Estimates, from a fitted model

NCl₃O₄F₁₀ has an ML-estimated volume per atom of 14.75 Å³/atom at room temperature.
K₃Fe₂N₃O₉F₆ has an ML-estimated volume per atom of 14.54 Å³/atom at room temperature.
NaPO3ClH3 has an ML-estimated volume per atom of 12.94 Å³/atom at room temperature.
BaLaSn₂S₆ has an ML-estimated volume per atom of 23.9 Å³/atom at room temperature.
monoclinic RbSi₃NbCu₃Cl₃ [P2₁/c, monoclinic] has an ML-estimated volume per atom of 20.0 Å³/atom at room temperature.
InPd₂Pt has an ML-estimated volume per atom of 15.70 Å³/atom at room temperature.
ScCuAg2F7 has an ML-estimated volume per atom of 13.07 Å³/atom at room temperature.
CsSm₃F₁₀ has an ML-estimated volume per atom of 15.11 Å³/atom at room temperature.